# Machine-learning estimates for known or invented materials

tetragonal ZrO2(001)/cubic SiC2N4(100) heterointerface | ML-r²SCAN+rVV10 with HSE06 band edges | valence band step from SiC2N4 to ZrO2: -1.31 eV
rhombohedral LiRhO2(0001)/cubic Cu3VS4(110) heterointerface | ML-r²SCAN+rVV10 with HSE06 band edges | valence band step from Cu3VS4 to LiRhO2: -0.45 eV
cubic SrTe(100)/cubic CsHgF3(100) heterointerface | ML-r²SCAN+rVV10 with HSE06 band edges | valence band step from CsHgF3 to SrTe: 2.18 eV
hexagonal Na3Sb(0001)/tetragonal Ba2ZnN2(001) heterointerface | ML-r²SCAN+rVV10 with HSE06 band edges | valence band step from Ba2ZnN2 to Na3Sb: 0.13 eV